Approximate values: calculated results with some random noise added.

The ε(-2/-3) − Ev obtained with approximate r²SCAN for the Sr-W pair (Sr_Hf–W_Hf) in m-hafnia is about 4.70 eV.
The valence band lineup (Si measured from GaSb) obtained with approximate r²SCAN+rVV10 with HSE06 band edges for Fd-3m Si(100) on top of F-43m GaSb(100) is about -0.7 eV.
The approximate HSE number for the binding energy for (Si_Ga–V_N) (q = +4) formed from Si_Ga (q = +1) + V_N (q = +3) (positive = bound) of the Si-vacancy pair (Si_Ga–V_N) in GaN (gallium(III) nitride) (remark: Si_Ga–v_N(+4) may not be converged) is about -1.43 eV.
Approximate r²SCAN+rVV10 with HSE06 band edges puts the valence band lineup (SrWO4 measured from CuAlSe2) for I4_1/a SrWO4(112) on top of I-42d CuAlSe2(101) at about -4.01 eV.
Approximate r²SCAN puts the ΔE_seg (GaAs bulk → interface) for Sn_Ga or Sn_In at the In0.25Ga0.75As/GaAs(001) interface (1.56 x 10^14 cm^-2) at -0.23 eV.
Within approximate r²SCAN, the binding energy for (V_Se–V_W) (q = -3) formed from V_Se (q = -1) + V_W (q = -2) (positive = bound) for a vacancy of Se next to a vacancy of W in 2H-WSe2 (P63/mmc) (remark: v_Se–v_W(-3) may not be converged) comes to 1.55 eV.
Approximate HSE06 (VASP, on a learned potential's structure, coarse mesh) | the S-doped Ir Σ5(210) grain boundary (substitution at the loose site) | grain boundary segregation energy per defect | -2.9 eV
Modelling Pmn2_1 Cu2HgSiS4(010) on top of Fm-3m PbS(111) with approximate r²SCAN+rVV10 with HSE06 band edges, one finds that the conduction band lineup (Cu2HgSiS4 measured from PbS) is -0.59 eV.
